Rough figures, taken from calculations and perturbed at random

[approximate HSE06] cubic BN, nearest-neighbour configuration of Be occupying one B site and a single N vacancy (remark: v_N can rearrange into a lower defect): binding energy with the Fermi level at the valence band's top = 2.31 eV